Properties predicted by machine learning for known or invented materials (not first-principles results).

ML-hybrid DFT (HSE06) run on orthorhombic Sr4InAuN2 in No. 38 finished: estimated band gap = 0.00 eV
ML-DFT (r2SCAN) run on rhombohedral Ti7NbBi2As in No. 160 finished: bulk modulus = 120 GPa
ML-r2SCAN+rVV10 run on amorphous Ga69Sn25Mo6 oxide (remark: a learned potential made the glass) finished: Young's modulus = 120 GPa
ML-r2SCAN+rVV10 run on amorphous Sb37Ga14Se49 (remark: a learned potential made the glass) finished: formation energy = -0.27 eV/atom
ML-DFT (r2SCAN) run on CsRbSeS in P3m1, temperature: 300 finished: mean lattice thermal conductivity with one isotope of each element at 300 K by the Boltzmann equation in r2SCAN = 0.72 W/(m K)
ML-r2SCAN with HSE06 band edges run on WC on AlN(000-1) (remark: this method failed a lab check) finished: electron barrier = 2.57 eV
ML-r2SCAN+rVV10 run on rhombohedral PbBi2Te4 in No. 166 finished: shear modulus = 19.8 GPa
ML-r2SCAN+rVV10 with HSE06 band edges run on I-42m Cu2ZnGeSe4(101) on P63/mmc MoS2(0001) finished: valence offset (film less substrate) = 0.20 eV
ML-DFT (r2SCAN) run on Zr2Cu/gallium nitride (10-10) Schottky contact finished: interface energy = -0.92 J/m²
ML-r2SCAN+rVV10 with HSE06 band edges run on Fm-3m LiBr(110) on I4/mcm Ba3SiO5(110) finished: valence offset (film less substrate) = -1.05 eV
ML-r2SCAN on a learned potential's paths run on orthorhombic YGe in No. 63, vacancy-mediated Ge self-diffusion, path: the easiest finished: migration barrier = 0.73 eV
ML-r2SCAN+rVV10 with HSE06 band edges run on film of hafnium (0001) on lanthanum aluminate (11−20) finished: electron barrier = 0.96 eV